Estimated by a model fitted to DFT

## Pnnm CuSe2(010) on I4/mmm TiAl3(112)
ML-estimated r2SCAN+rVV10 results
interface separation energy: 1.62 J/m2